A fitted model's guesses for real and hypothetical materials (not calculations):

According to ML-r2SCAN, Tm₂S₂CN₂ (P3̄m1) has a K of 82 GPa.
According to ML-r2SCAN, Al₃Zn₂Hf (Cmmm) has a K of 107 GPa.
At the ML-r2SCAN level, Al₇Pd₂LaY₂ (R3̄m) shows a K of 98 GPa.
At the ML-r2SCAN level, Mg₃Th (Cmcm) shows a K of 45 GPa.
According to ML-r2SCAN, Ba₇GaAl₆O₁₈ (P3m1) has a K of 93 GPa.
At the ML-r2SCAN level, PtIrRhNb (Pmmm) shows a K of 300 GPa.
At the ML-r2SCAN level, Mn₃TiC₂ (P3̄m1) shows a K of 176 GPa.
At the ML-r2SCAN+rVV10 level, SnBi₃Ag₃S₈ (Cmm2) shows a K of 48 GPa.